Rough figures, taken from calculations and perturbed at random.

Using approximate HSE06 (VASP, unrelaxed, k points: 2), we find that the change in electron Schottky barrier height for B for Ge in the film (site 5, with 5 Ti and 3 Ge as neighbours) at a contact of amorphous Ti0.50Ge0.50 on Ge, sample 3 is 0.1 eV.
The entry for the sulfur dopant replacing germanium at site 3 of atomic plane 3 (coordinated by 3 Ge and 1 Si) at the interface between Si0.5Ge0.5 and amorphous Ti0.62(Si,Ge)0.38, sample 4 records the approximate r²SCAN (Ansatz, on VASP's structure, k points: 4) change in electron Schottky barrier height as -0.40 eV.
The change in electron Schottky barrier height for the phosphorus impurity replacing the silicon atom at site 3 (surrounded by 4 Ti and 2 Si) in atomic plane 1 of sample 6 of an amorphous Ti0.50(Si,Ge)0.50 contact to Si0.5Ge0.5, according to approximate r²SCAN (VASP, relaxed), is about -0.16 eV.
The entry for substitutional Sb on Si site 4 (1 Ti and 4 Si neighbors) in layer 2 of the a-Ti0.50Si0.50/Si interface (sample 15) records the approximate r²SCAN (VASP, relaxed, k points: 4, spin orbit: False) change in electron Schottky barrier height as -0.31 eV.
The short answer is that the approximate r²SCAN (Ansatz, unrelaxed) change in electron Schottky barrier height for the a-Ti0.50Si0.50/Si contact with Si-site P in the film (wide sample #5, site #19, neighbors 7 × Ti, 2 × Si) is -0.05 eV.
Estimated change in electron Schottky barrier height for substitutional Al on Si site 2 (3 Ti and 4 Si neighbors) in layer 1 of the a-Ti0.62Si0.38/Si interface (sample 2) (approximate r²SCAN (VASP, relaxed)): about 0.01 eV.
System: Sn substituting for Si in plane 4 (site 3, 4 Si neighbors) at the a-Ni0.50Si0.50/Si interface, sample 4; functional: approximate r²SCAN (VASP, unrelaxed, k points: 4, spin orbit: False); change in electron Schottky barrier height: about -0.08 eV.
According to approximate HSE06 + SOC, the change in electron Schottky barrier height for the C dopant occupying Si site 2 in layer 4 of an amorphous Ti0.62(Si,Ge)0.38 contact to Si0.5Ge0.5 (2 Ge and 2 Si nearest neighbors, sample 1) equals about 0.1 eV.
Estimated change in electron Schottky barrier height for the C dopant occupying Si site 1 in layer 4 of an amorphous Ti0.62(Si,Ge)0.38 contact to Si0.5Ge0.5 (2 Ge and 2 Si nearest neighbors, sample 1) (approximate HSE06 + SOC): 0.11 eV.
With exchange and correlation described by approximate r²SCAN (VASP, relaxed, k points: 4), the change in electron Schottky barrier height for the Se dopant occupying Si site 1 in layer 3 of an amorphous Ti0.33(Si,Ge)0.67 contact to Si0.5Ge0.5 (3 Ge and 1 Si nearest neighbors, sample 4) is -0.6 eV.
Within approximate r²SCAN (VASP, relaxed, spin orbit: False), the change in electron Schottky barrier height for Sb substituting for Ge in plane 4 (site 1, 4 Ge neighbors) at the a-Ti0.50Ge0.50/Ge interface, sample 1 comes to -0.66 eV.
Our approximate r²SCAN (VASP, unrelaxed, k points: 4, spin orbit: False) estimate of the change in electron Schottky barrier height for In substituting for Si in plane 3 (site 4, 4 Si neighbors) at the a-Ti0.33Si0.67/Si interface, sample 2 is 0.53 eV.
Question: For S substituting for Si in plane 2 (site 1, 4 Si neighbors) at the a-Ti0.50Si0.50/Si interface, sample 14, what is the change in electron Schottky barrier height in approximate r²SCAN (Ansatz, unrelaxed, k points: 2)? Answer: -0.2 eV.
What does approximate r²SCAN (VASP, relaxed) give for the change in electron Schottky barrier height of B for Si in plane 4 (site 3, with 4 Si as neighbours) at a contact of amorphous Ti0.50Si0.50 on Si, sample 6? about 0.7 eV.
Note that the approximate HSE06 + SOC change in electron Schottky barrier height for P substituting for Si in plane 3 (site 1, 4 Si neighbors) at the a-Ti0.33Si0.67/Si interface, sample 2 is -0.6 eV.
The approximate r²SCAN (VASP, unrelaxed) functional places the change in electron Schottky barrier height for the S_Si defect with 4 Ti and 3 Si in its coordination shell at site 6 in plane 1 of the Si/a-Ti0.50Si0.50 junction (wide sample 1) at -0.11 eV.
